OK so Nd₀.₂Dy₁.₈Mo₂O₇ (neodymium dysprosium molybdenum oxide) has an ML-estimated fundamental gap of 0.21 electron-volts.
OK so GaAs₀.₉₅N₀.₀₅ has an ML-estimated fundamental gap of 0.89 electron-volts.